amorphous Sn0.5Tm0.5O0.7N0.7 on monolayer WSe2 by ML-r2SCAN with hybrid band edges (remark: a learned potential made the glass; this method failed a lab check; 4f levels left out) -> CBO (Sn0.5Tm0.5O0.7N0.7 relative to WSe2) 0.01 eV
Ge2Hg2P3Sb (C2), (010) surface by ML-DFT (r2SCAN) -> surface formation energy 0.52 J/m^2
AlIrMn2 (Pm), (11-1) surface by an ML model of the study of adsorption in HSE06+D4 (starting from r2SCAN's structures) -> energy of adsorption of OH from the D4-corrected HSE06 hybrid functional -1.14 eV
Be2N4Ti3 (R-3m), (20-25) surface by ML-DFT (r2SCAN) -> work function 2.89 eV
AgSc2Zn3 (Fmmm), (011) surface by ML-DFT (r2SCAN) -> work function 3.63 eV
Li2S(110) on a HfO2(010) [Pbca] substrate by ML-r2SCAN+rVV10 with HSE06 band edges -> VBO (Li2S relative to HfO2) 1.71 eV
FePt3 (Pmmn), interchange of one Fe atom and one Pt atom, charge: 0 by ML-DFT (r2SCAN) -> formation energy of a close antisite pair 0.36 eV
MnGa2Co4Ni3 (R3m) by ML-DFT (r2SCAN) -> bulk elastic modulus 187 GPa
B2CNi2Y (I4/mmm) by ML-DFT (r2SCAN) -> bulk elastic modulus 196 GPa
PtSn on top of GaAs(110) by ML-DFT (r2SCAN) -> interfacial energy per unit area (γ_int) 0.84 J/m^2
Tb(0001) on a TiPtGe(100) substrate by ML-r2SCAN+rVV10 (remark: this method failed a lab check) -> work per unit area to separate the interface into two free surfaces 3.13 J/m^2
Al4GeO8 (C2/m), interchange of one Al atom and one Ge atom, charge: 0 by ML-DFT (r2SCAN) -> formation energy of a close antisite pair 0.36 eV